Approximate values: calculated results with some random noise added.

The approximate r²SCAN with hybrid band edges value of the CBO (Hf₁O₁.₇₁N₀.₁₉ relative to WS₂) for 1L WS₂ with an a-HfO₁.₇₁N₀.₁₉ overlayer (remark: a learned potential made the glass; this method failed its lab check) is 1.93 eV.
Density functional theory with approximate r²SCAN with HSE06 band edges puts the Schottky barrier to the conduction band for LaIr₅ deposited on O-terminated diamond(001) (remark: this method failed its lab check) at about 3.55 eV.
With exchange and correlation described by approximate r²SCAN with HSE06 band edges, the Schottky barrier to the conduction band for PdCu₃ deposited on InAlP₂(001) (remark: this method failed its lab check) is 1.1 eV.
Result for a cubic Cr(100)/cubic InSb(100) stack (remark: this method failed a lab check: a barrier's change between two metals on one substrate), approximate r²SCAN+rVV10 with HSE06 band edges level, Schottky barrier to the conduction band: 0.04 eV.
Based on approximate r²SCAN with HSE06 band edges, the Schottky barrier to the conduction band for AuGa₂ deposited on Si(001) (remark: this method failed its lab check) is estimated at about 0.8 eV.
Checked the approximate r²SCAN with HSE06 band edges Schottky barrier to the conduction band for Nb₃Rh deposited on BP(001) (remark: this method failed its lab check) and got about 1.30 eV.
The Schottky barrier to the conduction band obtained with approximate r²SCAN with HSE06 band edges for Ti₅Si₃ deposited on Si(111), with Hf segregated at the interface (remark: this method failed its lab check) is about 0.44 eV.
Checked the approximate r²SCAN with HSE06 band edges Schottky barrier to the conduction band for NbIr on SiGe(110) (remark: this method failed its lab check) and got about 0.8 eV.
Next is Pt₃Pb deposited on InAlAs₂(001) (remark: this method failed its lab check), where approximate r²SCAN with HSE06 band edges puts the Schottky barrier to the conduction band at 0.79 eV.
The table lists the approximate r²SCAN+rVV10 with HSE06 band edges Schottky barrier to the conduction band for a hexagonal Zr(0001)/rhombohedral MgAl₂Se₄(0001) stack (remark: this method failed a lab check: a barrier's change between two metals on one substrate) as -0.10 eV.
